{"compound": "ScCr3", "space_group": "I4/mmm, tetragonal", "method": "ML-DFT-r2SCAN", "λ × ρ_0 [×10⁻¹⁶ Ω m²]": 27.2}
{"compound": "MgTi2Se3", "space_group": "P63/mmc, hexagonal", "method": "ML-DFT-r2SCAN", "λ × ρ_0 [×10⁻¹⁶ Ω m²]": 76}
{"compound": "Ti4Mo5In2", "space_group": "C2/m, monoclinic", "method": "ML-DFT-r2SCAN", "λ × ρ_0 [×10⁻¹⁶ Ω m²]": 21.2}
{"compound": "La3BiNFe", "space_group": "P21/m, monoclinic", "method": "ML-r2SCAN+rVV10", "λ × ρ_0 [×10⁻¹⁶ Ω m²]": 63.6}
{"compound": "Zr6WZn5", "space_group": "Cmmm, orthorhombic", "method": "ML-DFT-r2SCAN", "λ × ρ_0 [×10⁻¹⁶ Ω m²]": 21.0}
{"compound": "BaAu6Sb2", "space_group": "P4/mmm, tetragonal", "method": "ML-DFT-r2SCAN", "λ × ρ_0 [×10⁻¹⁶ Ω m²]": 20.8}
{"compound": "Cu7Ga3", "space_group": "C2/m, monoclinic", "method": "ML-DFT-r2SCAN", "λ × ρ_0 [×10⁻¹⁶ Ω m²]": 8.6}
{"compound": "NiIrCuGa", "space_group": "Pmmm, orthorhombic", "method": "ML-DFT-r2SCAN", "λ × ρ_0 [×10⁻¹⁶ Ω m²]": 9.8}
{"compound": "Ca2Ir3ZnTe4", "space_group": "P-4m2", "method": "ML-DFT-r2SCAN", "λ × ρ_0 [×10⁻¹⁶ Ω m²]": 23.9}
{"compound": "MgAuInTe3", "space_group": "Cmcm", "method": "ML-r2SCAN+rVV10", "λ × ρ_0 [×10⁻¹⁶ Ω m²]": 58.3}
{"compound": "Zr3Ir12In", "space_group": "Pmc21", "method": "ML-DFT-r2SCAN", "λ × ρ_0 [×10⁻¹⁶ Ω m²]": 14.3}
{"compound": "Ho2MgIn3Ga4", "space_group": "Imm2, orthorhombic", "method": "ML-DFT-r2SCAN", "λ × ρ_0 [×10⁻¹⁶ Ω m²]": 19.2}
{"compound": "Sr2As", "space_group": "R-3m, rhombohedral", "method": "ML-r2SCAN+rVV10", "λ × ρ_0 [×10⁻¹⁶ Ω m²]": 75}
{"compound": "Pr3Al26InCo6Ni", "space_group": "Cmcm, orthorhombic", "method": "ML-DFT-r2SCAN", "λ × ρ_0 [×10⁻¹⁶ Ω m²]": 29.6}
{"compound": "BaAuNi", "space_group": "P213, cubic", "method": "ML-DFT-r2SCAN", "λ × ρ_0 [×10⁻¹⁶ Ω m²]": 28.9}
{"compound": "Ca8CuAg2", "space_group": "Cccm, orthorhombic", "method": "ML-DFT-r2SCAN", "λ × ρ_0 [×10⁻¹⁶ Ω m²]": 23.3}
{"compound": "LaNiAu2", "space_group": "Pmmn, orthorhombic", "method": "ML-DFT-r2SCAN", "λ × ρ_0 [×10⁻¹⁶ Ω m²]": 18.0}
{"compound": "ZnMnIr2", "space_group": "Pmmn", "method": "ML-DFT-r2SCAN", "λ × ρ_0 [×10⁻¹⁶ Ω m²]": 15.9}
{"compound": "TiVO4", "space_group": "I4/m, tetragonal", "method": "ML-DFT-r2SCAN", "λ × ρ_0 [×10⁻¹⁶ Ω m²]": 156}
{"compound": "Yb2Ti4Al5Si5", "space_group": "P3m1", "method": "ML-DFT-r2SCAN", "λ × ρ_0 [×10⁻¹⁶ Ω m²]": 29.1}
{"compound": "Sn6Al5Se", "space_group": "C2/m, monoclinic", "method": "ML-r2SCAN+rVV10", "λ × ρ_0 [×10⁻¹⁶ Ω m²]": 20.8}
{"compound": "NbFeZnHg", "space_group": "Pmmm, orthorhombic", "method": "ML-DFT-r2SCAN", "λ × ρ_0 [×10⁻¹⁶ Ω m²]": 18.0}
{"compound": "Ta4WCr", "space_group": "P4/mmm", "method": "ML-DFT-r2SCAN", "λ × ρ_0 [×10⁻¹⁶ Ω m²]": 7.1}
{"compound": "ScGe2As2Rh18Se", "space_group": "Pmmm", "method": "ML-DFT-r2SCAN", "λ × ρ_0 [×10⁻¹⁶ Ω m²]": 13.4}